Surrogate-model predictions

We ran surrogate HSE06 on the zirconium-potassium pair (ZrZn–KIn) in InGaZnO₄ in P2/m (an ordered alloy) and found that its pair binding energy for neutral defects (positive means attraction) is 5.36 eV.
We ran estimated HSE06 on O on As's site next to a vacancy of Ga in CuAu-I ordered InGaAs2 in P-4m2 (an ordered alloy) and found that its pair binding energy for neutral defects (positive means attraction) is 1.91 eV.
When the zirconium-nitrogen pair (ZrZn–NTe) in ZnTe in F-43m is calculated with ML-HSE06, the pair binding energy for (N_Te-Zr_Zn)• from N_Te′ + Zr_Zn•• (positive means attraction) is 1.03 eV.
When Lu on La's site next to interstitial Mn in hexagonal La2O3 in P-3m1 is calculated with ML-predicted HSE06, the pair binding energy for (Lu_La-Mnᵢ)• from Lu_La× + Mnᵢ• (positive means attraction) is 0.36 eV.
We ran ML-predicted HSE06 on the carbon-boron pair (CTi–BTi) in rutile (TiO₂) and found that its pair binding energy for (B_Ti-C_Ti)′′′ from B_Ti′ + C_Ti′′ (positive means attraction) is 0.38 eV.
We ran ML-HSE06 on the cobalt-lithium pair (Coᵢ–Li_Hf) in monoclinic HfO₂ and found that its pair binding energy for (Li_Hf-Coᵢ)× from Li_Hf′′ + Coᵢ•• (positive means attraction) is 3.37 eV.
We ran ML-predicted HSE06 on the lithium-chlorine pair (LiCd–ClTe) in zinc-blende CdTe in F-43m and found that its pair binding energy for EF at the CBM (positive means attraction) is 0.66 eV.
We ran ML-predicted HSE06 on Ga on Si's site next to La on Si's site in Si2N2O in Cmc21 and found that its pair binding energy for (Ga_Si-La_Si)× from Ga_Si′ + La_Si• (positive means attraction) is 1.01 eV.
We ran ML-HSE06 on the sodium-boron pair (NaMo–BMo) in 2H-MoS₂ in P6₃/mmc and found that its pair binding energy for neutral defects (positive means attraction) is 1.78 eV.
When the magnesium-manganese pair (Mgᵢ–Mn_Mg) in periclase (MgO) is calculated with ML-predicted HSE06, the pair binding energy for (Mn_Mg-Mgᵢ)′ from Mn_Mg′ + Mgᵢ× (positive means attraction) is 1.74 eV.
When the vanadium interstitial adjacent to germanium at a substitutional site in Si-I is calculated with ML-HSE06, the pair binding energy for neutral defects (positive means attraction) is 0.03 eV.
When a pair made of Re at the Ce position and Ge at the Ce position in ceria (CeO2) is calculated with estimated HSE06, the pair binding energy for (Ge_Ce-Re_Ce)••• from Ge_Ce× + Re_Ce••• (positive means attraction) is 0.61 eV.
We ran estimated HSE06 on Au on Ge's site next to Bi on Ge's site in diamond-cubic Ge in Fd-3m and found that its pair binding energy for EF at midgap (positive means attraction) is 0.57 eV.
We ran surrogate HSE06 on the copper-sulfur pair (Cuᵢ–S_C) in C in Fd-3m and found that its pair binding energy for (S_C-Cuᵢ)• from S_C• + Cuᵢ× (positive means attraction) is 2.28 eV.
We ran estimated HSE06 on Mg on Hf's site next to Ta on Zr's site in HfZrO4 in Pc (an ordered alloy) and found that its pair binding energy for (Mg_Hf-Ta_Zr)•• from Mg_Hf• + Ta_Zr• (positive means attraction) is 0.15 eV.
We ran estimated HSE06 on the fluorine-titanium pair (Fᵢ–Ti_Al) in α-Al₂O₃ in R-3c and found that its pair binding energy for EF at midgap (positive means attraction) is 1.1 eV.
We ran ML-predicted HSE06 on Hf on Sc's site next to Mo on Sc's site in cubic Sc2O3 in Ia-3 and found that its pair binding energy for (Hf_Sc-Mo_Sc)••• from Hf_Sc• + Mo_Sc•• (positive means attraction) is -0.4 eV.
We ran estimated HSE06 on S on O's site next to interstitial Cl in bixbyite In2O3 in Ia-3 and found that its pair binding energy for (S_O-Clᵢ)••• from S_O•• + Clᵢ• (positive means attraction) is -0.33 eV.
We ran surrogate HSE06 on the copper-niobium pair (Cuᵢ–Nb_Ga) in zinc-blende GaSb and found that its pair binding energy for neutral defects (positive means attraction) is 0.19 eV.
We ran ML-estimated HSE06 on the gallium-iron pair (Gaᵢ–Feᵢ) in wurtzite GaN and found that its pair binding energy for EF at the VBM (positive means attraction) is -1.98 eV.
We ran ML-predicted HSE06 on the iodine-arsenic pair (IO–AsGe) in rutile GeO₂ in P4₂/mnm and found that its pair binding energy for neutral defects (positive means attraction) is 1.33 eV.
When the germanium-chlorine pair (GeAl–ClN) in wurtzite AlN is calculated with ML-predicted HSE06, the pair binding energy for (Cl_N-Ge_Al)••• from Cl_N•• + Ge_Al• (positive means attraction) is -1.44 eV.
When the lithium-lithium pair (Liᵢ–Li_Si) in zinc-blende SiGe in F-43m (an ordered alloy) is calculated with estimated HSE06, the pair binding energy for (Li_Si-Liᵢ)′ from Li_Si′′ + Liᵢ• (positive means attraction) is 1.13 eV.
When a vacancy of Si next to interstitial K in α-quartz SiO2 in P3221 is calculated with ML-HSE06, the pair binding energy for EF at the CBM (positive means attraction) is 2.8 eV.
We ran ML-predicted HSE06 on the iron-cadmium pair (Feᵢ–Cd_Zn) in wurtzite ZnO and found that its pair binding energy for neutral defects (positive means attraction) is 0.14 eV.
When the vacancy-carbon pair (VSr–CO) in tetragonal SrTiO₃ in I4/mcm is calculated with estimated HSE06, the pair binding energy for (C_O-V_Sr)•••• from C_O•••••• + V_Sr′′ (positive means attraction) is 1.73 eV.
We ran ML-HSE06 on Sb on Ca's site next to Zr on Ca's site in CaF2 in Fm-3m and found that its pair binding energy for neutral defects (positive means attraction) is 2.45 eV.
We ran ML-HSE06 on the tin-phosphorus pair (SnZr–PZr) in m-ZrO₂ and found that its pair binding energy for neutral defects (positive means attraction) is 0.43 eV.
We ran ML-estimated HSE06 on the boron-aluminum pair (BSi–AlC) in 3C-SiC and found that its pair binding energy for (Al_C-B_Si)•• from Al_C•• + B_Si× (positive means attraction) is 2.55 eV.
We ran ML-predicted HSE06 on the sodium-carbon pair (Naᵢ–C_O) in Cu₂O in Pn-3m and found that its pair binding energy for (C_O-Naᵢ)′ from C_O′′ + Naᵢ• (positive means attraction) is 1.39 eV.
When the zinc-calcium pair (ZnY–CaY) in cubic Y₂O₃ is calculated with ML-estimated HSE06, the pair binding energy for (Ca_Y-Zn_Y)× from Ca_Y′ + Zn_Y• (positive means attraction) is 0.74 eV.
We ran surrogate HSE06 on the copper-fluorine pair (Cuᵢ–F_O) in beta-Ga₂O₃ in C2/m and found that its pair binding energy for (F_O-Cuᵢ)× from F_O• + Cuᵢ′ (positive means attraction) is 0.92 eV.